# A fitted model's guesses

tetragonal Al7SiIr8Pd8 (space group I-42m, No. 121) / ML-r2SCAN / plasma frequency: 3.58 eV
orthorhombic Ga5Ni6Ce3 (space group Immm, No. 71) / ML-r2SCAN / plasma frequency: 2.29 eV
hexagonal Y15Te22 (space group P63/mcm, No. 193) / ML-r2SCAN / plasma frequency: 1.19 eV
tetragonal AuPt9Mo2 (space group P4/mmm, No. 123) / ML-r2SCAN / plasma frequency: 3.57 eV
rhombohedral Co3Ni2CuS8 (space group R3m, No. 160) / ML-r2SCAN / plasma frequency: 2.28 eV
tetragonal GaZn2Mg3 (space group P4/mmm, No. 123) / ML-r2SCAN / plasma frequency: 8.97 eV
orthorhombic In3Pd2Ba (space group Cmcm, No. 63) / ML-r2SCAN / plasma frequency: 3.40 eV
monoclinic Ru3NiAs6P2 (space group P2/m, No. 10) / ML-r2SCAN / plasma frequency: 2.49 eV
cubic Zn3Nb2TiScP13 (space group P-43m, No. 215) / ML-r2SCAN / plasma frequency: 1.91 eV
orthorhombic Ni2ErHoSe2 (space group Cmce, No. 64) / ML-r2SCAN / plasma frequency: 1.92 eV
trigonal Al2Ni9Fe (space group P-3m1, No. 164) / ML-r2SCAN / plasma frequency: 4.21 eV
TiFe2Ni9 (space group P4/mmm) / ML-r2SCAN / plasma frequency: 3.40 eV